Formula; Space group; System; Functional; Remark; Result
Ia-3 Dy2O3(110) on P42/mnm TiO2(110), fit 2; -; -; ML-r²SCAN+rVV10 with HSE06 band edges; 4f levels left out; VBO (Dy2O3 − TiO2) -0.06 eV
BeSi3As2; Cmc21, orthorhombic; -; ML-HSE; -; estimated electronic band gap 1.23 eV
Sn6InTe8 (12-32) surface; R-3, rhombohedral; -; ML-r²SCAN+rVV10; -; E_vac − EF 4.95 eV
Nb12InSnSi4C6; P-6; (10-11) surface; ML-GGA-PBEsol; -; surface formation energy 2.17 J/m²